crystal; symmetry; case; method; remark; result
Ni3Sn4; No. 166; (01-12) surface plane; ML-DFT-r2SCAN; -; surface energy γ 1.09 J m-2
CrVO4; No. 4; -; ML-DFT-HSE06; -; electronic contribution to the dielectric constant 6.98
Ra3V2Se8; R-3m; interstitial Se; ML-DD-RSH-CAM; further charges may be stable; (+/0) CTL above the VBM 0.41 eV
MgRuGe; No. 62; -; ML-r2SCAN+rVV10; -; incompressibility 135 GPa
Ti2Ta3B6; No. 65; (010) surface plane; an ML model of the study of adsorption in HSE06+D4 (starting from r2SCAN's structures); -; E_ads(H) from HSE06+D4 -1.38 eV
La4Mg7Ge6; No. 12; (010) surface plane; ML-DFT-r2SCAN; -; surface energy γ 1.00 J m-2
As2Te3; No. 12; N_Te; ML-DFT-HSE06; further charges may be stable; (0/-) CTL above the VBM 0.02 eV
ScAg3Zn; No. 11; -; ML-DFT-r2SCAN; -; plasma frequency 4.02 eV
Si2CN4(100) (Aea2) on a MgSc2S4(110) (Fd-3m) substrate; -; -; ML-r2SCAN+rVV10 with HSE06 band edges; -; hole barrier from Si2CN4 into MgSc2S4 -0.63 eV
Y4ScTe4; I4/m; -; ML-DFT-r2SCAN; -; incompressibility 55 GPa
Y4GaRh3W12O48; No. 148; -; ML-DFT-HSE06; -; predicted E_gap 3.75 eV
Ca3Pt4Sn2P2; No. 164; -; ML-DFT-r2SCAN; -; plasma frequency 4.19 eV